Estimates, from a fitted model

compound | ML-estimated enthalpy of formation ΔH_f [eV/atom]
SmTiCl₃O₈ -1.25
Sr(AsF₆)F -2.95
MgN₂ -0.31
GdCoS2.226O0.742 -1.70
SmIO -2.99
GaAuF₆ (No. 92) -1.91
V3Zn9N11 -0.47
LuPt₄ -0.72
Br₃Sc -1.99
Rb₃Yb₁₅Bi₁₀ -0.90
Mg9Sn -0.10
LaAl₅ -0.33
K₈Na₃Bi₃Pb₄Cl₂₈ -1.62
Na₂Se₀.₉₉S₀.₀₁ -1.22
EuO₆ -1.11
Li₂AgGdBr₆ (No. 225) -1.66
PN (No. 225) 0.26
ErNdSe₃ -2.12
TaBe₅ -0.20
Ag₃N₂ClO₁₀ -0.21
K₈GeSe₆ -1.24
CdP0.85Sb0.15O5.5H4 -1.56
LuAg5 -0.18
Co₃Pd -0.03
Ag₂Ge 0.06
BaH6SO7 -1.59
AgBiCl₄ -0.90
GaPd3 -0.51
HfAl₀.₆₁Zn₂.₃₉ -0.35
Ta₂V -0.03
NCl₃ 0.09
Pr2As -1.14